Surrogate-model predictions

When a single O interstitial in the first coordination shell of Mg on the Hf sublattice in monoclinic HfO2 is calculated with estimated HSE06 (remark: shallow levels aren't counted), the ε(0/-2) above the valence band maximum is 1.73 eV. We ran estimated HSE06 on a complex of substitutional Cl on the C sublattice and a H atom at an interstitial site in 3C-SiC and found that its complex binding energy, Cl_C(+3) + H_i(+1) → Cl_C–H_i(+4) is -0.98 eV. We ran surrogate r2SCAN on antimony migration by the interstitial mechanism in ZnSe (F-43m) (zinc-blende, charge +1) and found that its energy barrier for diffusion (excluding formation) is 0.72 eV. When Ti on the Zr site paired with a Zr vacancy with charge -4 in ZrO2 (tetragonal) is calculated with ML-estimated r2SCAN, the kinetic barrier to long-range diffusion is 2.98 eV. We ran estimated HSE06 on a nearest-neighbor pair of a vacancy on the Si site and a C atom occupying an O site in α-quartz SiO2 and found that its binding energy in the neutral charge state is 6.77 eV. When a nearest-neighbor pair of a Ti atom occupying a Ga site and a C atom occupying a N site in wurtzite GaN (P63mc) is calculated with estimated HSE06, the complex binding energy with E_F at the conduction band's bottom is 0.41 eV. When Mg on Al's site next to interstitial Ni in α-Al2O3 is calculated with surrogate HSE06, the equilibrium binding energy at mid-gap is 0.66 eV. When Co occupying one Si site with the Pd_Si substitutional defect as its nearest neighbour in diamond cubic Si (Fd-3m) is calculated with ML-estimated HSE06, the binding energy (positive if they attract) (Co_Si(-1) + Pd_Si(0) → Co_Si–Pd_Si(-1)) is 1.15 eV. When C at a site normally held by O and substitutional P on the Hf site on neighbouring sites in HfZrO4 (Pc) (an ordered alloy) is calculated with ML-predicted HSE06, the neutral binding energy is 3.43 eV. When a vacancy of Zn next to interstitial Ni in wurtzite ZnO (P63mc) is calculated with ML-predicted HSE06 (remark: shallow levels aren't counted), the thermodynamic charge transition level (0/-1) from the valence band is 1.85 eV. We ran surrogate HSE06 on Nb at a Ga site next to Ti in place of one Ga atom in β-Ga2O3 (remark: shallow levels aren't counted) and found that its (+3/+2) level measured from the valence band maximum is 2.48 eV. We ran ML-predicted HSE06 on the 1NN complex of As occupying one B site with substitutional C on the B site in h-BN (P63/mmc) and found that its pair binding energy (As_B(0) + C_B(0) → As_B–C_B(0)) is 0.42 eV.